Within an ML model of a dielectric-dependent hybrid with spin–orbit coupling, the β-(Al0.75Ga0.25)2O3–β-Al0.5In0.25Ga1.25O3 heterointerface, coherently strained to (−201)-oriented β-Ga2O3 (remark: this method failed a lab check) is found to have a hole barrier from the first layer into the second of -0.51 eV. Within ML-r2SCAN+rVV10, melt-quenched amorphous SiPZnOx (Si:P:Zn = 74:15:11) (remark: a learned potential made the glass) is found to have a formation energy of -2.75 eV/atom. an As2 B14 Se31 Sr7(001) slab [P2_1/m, #11] was studied in ML-r²SCAN, where its surface energy equals 0.22 J/m2. Within ML-HSE06 with spin-orbit coupling where it matters, over all directions, K1 O6 Sr1 Ta1 Ti1 [F-43m, #216] is found to have an electron effective mass of 0.57 m_e. Within ML-r²SCAN, an ordered Zr0.875Ti0.125O2(111) slab [P-1, #2] (from the bulk band edges) is found to have an ionization potential of 7.09 eV. Within ML-r2SCAN+rVV10, TlBiS2(10-14) [R-3m] on top of Cs2Se3(010) [Cmc2_1] (remark: this method failed a lab check) is found to have a work of separation of 0.45 J/m². Cs1 K1 S2 Se1 Si1 [Cmc2_1, #36] was studied in ML-r2SCAN+rVV10, where its formation energy equals -1.25 eV/atom. B16 Mo12 O48 Si3 Y1 [Pm, #6] was studied in ML-r2SCAN+U and HSE06, where its static dielectric constant equals 7.1. Within ML-r²SCAN, amorphous Ga34Sn33Si21Zn12 oxide (remark: a learned potential made the glass) is found to have a static dielectric constant of 10.9. melt-quenched amorphous tungsten zinc oxide (Zn/(W+Zn) = 0.07) was studied in ML-r²SCAN (remark: a learned potential made the glass), where its static dielectric constant equals 11.7. amorphous Ti52Zr25Si23 oxide was studied in ML-r2SCAN with HSE06's shift (remark: a learned potential made the glass; this method failed a lab check), where its estimated Tauc gap equals 4.28 eV. Within ML-r2SCAN+rVV10 with HSE06 band edges, the AlSb(110) [F-43m]/CaMg2Sb2(10-11) [P-3m1] heterojunction, coincidence cell 2 is found to have a valence offset (film less substrate) of -0.26 eV. Within ML-r²SCAN, crystalline Nb3HfC4 on amorphous Al2O3 (remark: a learned potential made the glass) is found to have a unrelaxed work of separation of 1.28 J/m². Tl(0001) on a Ta2C(0001) (anti-CdI2 structure) substrate was studied in ML-r2SCAN+rVV10 (remark: this method failed a lab check), where its work of separation equals 2.33 J/m². Within ML-r²SCAN, Ti2Pd on InAs(110) is found to have an interface energy of 0.13 J/m². the C49-TiSi2/AlN(10-10) metal-semiconductor junction was studied in ML-r²SCAN, where its interface energy equals 2.07 J/m².